* tetragonal BaZrN₂(001)/orthorhombic BiGaO₃(010) heterojunction, coincidence cell 3: ML-r2SCAN+rVV10 with HSE06 band edges valence band offset of the film with respect to the substrate 1.82 eV
* cubic BeTe(110)/cubic MgO(100) heterojunction: ML-r2SCAN+rVV10 with HSE06 band edges valence band offset of the film with respect to the substrate 0.78 eV
* Nb(110) bonded to LiTaO₃(101̄0) (lithium niobate type): ML-r2SCAN+rVV10 with HSE06 band edges Schottky barrier Φ_n 0.84 eV
* tetragonal Cs₂ZnF₄ (I4/mmm): ML-r2SCAN and HSE06 optical dielectric constant 2.32
* monoclinic Ba₂MgSi₂O₇, P on the Si site, optimal growth conditions for forming the defect: ML-r2SCAN with HSE06 band edges (remark: further charges may be stable) formation energy with the Fermi level at midgap -0.19 eV
* monoclinic Ti₂V₂AgSn₉Pd₁₃ (P2₁/m): ML-DFT (r2SCAN) ω_p 2.46 eV
* rhombohedral Ba₁₅WO₂₄ (R32): ML-hybrid DFT (HSE06) predicted energy gap 3.10 eV
* monoclinic Hf₃Zr₃O₁₀Se₂(302̄) surface (P2₁/c): ML-r2SCAN+rVV10 γ_surf 1.33 J m⁻²
* SrGa4S7 (C2/c), Sr migration by the interstitial mechanism, charge: 2, path: the easiest: ML-r2SCAN on a learned potential's paths migration barrier 0.94 eV
* orthorhombic RaCr₂VO₆ (Cmc2₁), neutral missing O atom, O-rich growth conditions: ML-r2SCAN+U defect formation energy 4.81 eV
* monoclinic W₄N(112) surface (C2/m): ML-DFT (r2SCAN) work function φ 4.79 eV
* triclinic C₁₆H₁₂F₃NO₃(001) surface (P1̄): ML-DFT (r2SCAN) γ_surf 0.05 J m⁻²
* junction between Si₁₋ₓGeₓ (x = 0.0625) and Si₁₋ₓGeₓ (x = 0.3125), (001) orientation, at the in-plane lattice constant of ZnSe: ML-HSE06+SOC (remark: this method failed a lab check) conduction band offset of the second layer with respect to the first layer 0.22 eV
* monoclinic Ba₁₆Cu₁₅GaO₂₄ (Cm), evaluated at temperature T = 300 K: ML-r2SCAN+U lattice contribution to thermal conductivity in the isotopically pure limit 1.54 W/(m·K)
* trigonal LiPb₃SiSe₄Br₃(112̄0) surface (P3m1): ML-DFT (r2SCAN) ionization potential 5.77 eV
* junction between BaTiO₃ and BaHfₓTi₁₋ₓO₃ (x = 0.75), (001) orientation, at the in-plane lattice constant of SrSn₀.₂₅Ti₀.₇₅O₃: an ML model of a dielectric-dependent hybrid+SOC (remark: this method failed a lab check) conduction band offset of the second layer with respect to the first layer 0.72 eV
* cubic ordered Mg₀.₇₅Zn₀.₂₅Te (P4̄3m), Mg vacancy hopping, ion charge: 2, path: the easiest: ML-r2SCAN+rVV10 on a learned potential's paths migration barrier 0.76 eV
* Rb2MgBr4 (I4/mmm): ML-hybrid DFT (HSE06) optical dielectric constant 2.78
* rhombohedral Co₃YO₃F₃ (R3): ML-DFT (r2SCAN) electron band mass 3.7 m_0
* rhombohedral Li₂Ni(CO₃)₂(112̄3) surface (R3̄m): ML-r2SCAN+rVV10 ionization potential 5.68 eV
* CaSc2TiO6 (R3), interstitial H: ML-r2SCAN with HSE06 band edges (remark: further charges may be stable) (1+/0) defect level above the top of the valence band 4.07 eV
* monoclinic K₂LiAsO₄ (C2/m), Mo on the As site: ML-hybrid DFT (HSE06) (remark: further charges may be stable) (1+/0) defect level above the top of the valence band 4.22 eV
* Y2Fe2CuNiGe4 (R3m): ML-DFT (r2SCAN) ω_p 2.15 eV
* orthorhombic LiMgInCrO₆ (Pna2₁): ML-r2SCAN+rVV10 bulk modulus B_0 77 GPa